Estimates from a network trained on simulations for real and hypothetical materials.

Within ML-r²SCAN+rVV10, Ba2SrMgTe2Se2 (R3m, No. 160) is found to have a DOS effective mass m_d* of the conduction band of 0.78 m_e. BaMgSiS4 (P2_1/m, No. 11) was studied in ML-DFT (r2SCAN), where its DOS effective mass m_d* of the conduction band equals 0.86 m_e. Within ML-r²SCAN+rVV10, C17H14O5Ge (P-1) is found to have a DOS effective mass m_d* of the conduction band of 6.7 m_e. Sr6BiGa(BO3)6 (R-3) was studied in ML-r²SCAN+U, where its DOS effective mass m_d* of the conduction band equals 6.4 m_e. Within ML-DFT (r2SCAN), SrAg2Se2 (I4_1/amd, No. 141) is found to have a DOS effective mass m_d* of the conduction band of 0.49 m_e. Within ML-DFT (r2SCAN), Cs2BaZnCdH8 (P-1, No. 2) is found to have a DOS effective mass m_d* of the conduction band of 1.41 m_e. V2SiTe4 (C2/c, No. 15) was studied in ML-r²SCAN+rVV10, where its DOS effective mass m_d* of the conduction band equals 2.35 m_e. Within ML-DFT (r2SCAN), PbAl2O4 (lead aluminate) (Pna2_1, No. 33) is found to have a DOS effective mass m_d* of the conduction band of 1.67 m_e. Within ML-DFT (r2SCAN), Sr13LiAg4N6Cl5 (P2_1, No. 4) is found to have a DOS effective mass m_d* of the conduction band of 1.26 m_e. ordered inverse spinel manganese orthotitanate was studied in ML-DFT (r2SCAN), where its DOS effective mass m_d* of the conduction band equals 2.9 m_e. Within ML-DFT (r2SCAN), K4ScTaGa2IrO13 (P4_2nm, No. 102) is found to have a DOS effective mass m_d* of the conduction band of 5.2 m_e. Within ML-r²SCAN+rVV10, Sr4Te3S (P2/c, No. 13) is found to have a DOS effective mass m_d* of the conduction band of 0.79 m_e. CaCu4VO(PO4)4 (P4212) was studied in ML-r²SCAN+U, where its DOS effective mass m_d* of the conduction band equals 10.0 m_e. Se9H6Pt2 (P-1, No. 2) was studied in ML-r²SCAN+rVV10, where its DOS effective mass m_d* of the conduction band equals 1.30 m_e. Within ML-r²SCAN+rVV10, N16H16O5 (P2_1, No. 4) is found to have a DOS effective mass m_d* of the conduction band of 11.1 m_e. KFrPb2Cl6 (R3) was studied in ML-r²SCAN+rVV10, where its DOS effective mass m_d* of the conduction band equals 2.16 m_e.